Estimated by a model fitted to DFT

According to estimated r2SCAN+rVV10, a pyrochlore Bi2Ir2O7(110)/cubic CdS(110) stack (remark: this method failed a lab check: work of separation) has a work of separation of 1.21 J/m².
At the estimated r2SCAN+rVV10 level, I4/mmm WSi2(001) on I-42m Cu2ZnGeS4(001) (remark: this method failed a lab check: work of separation) shows a work of separation of 1.41 J/m².
According to estimated r2SCAN+rVV10, a tetragonal Cr5B3(001)/tetragonal LaCuOS(001) stack (remark: this method failed a lab check: work of separation) has a work of separation of 3.51 J/m².
At the estimated r2SCAN+rVV10 level, a D0a Cu3Al(100)/tetragonal ScVO4(101) stack (remark: this method failed a lab check: work of separation) shows a work of separation of 0.81 J/m².
At the estimated r2SCAN+rVV10 level, a TiO2(101) [I41/amd]/vacancy-ordered double perovskite Cs2ZrCl6(110) stack shows a work of separation of 0.34 J/m².
At the estimated r2SCAN+rVV10 level, Pm-3m Cu3Au(100) on P63/mmc Ta3AlC2(0001) shows a work of separation of 4.61 J/m².
According to estimated r2SCAN+rVV10, Ibam Ba2ZnSb2(110) on P6/mmm Li3N(10-10) has a work of separation of 0.67 J/m².
According to estimated r2SCAN+rVV10, a delafossite PtCoO2(01-12)/trigonal BeF2(10-10) stack (remark: this method failed a lab check: work of separation) has a work of separation of 0.87 J/m².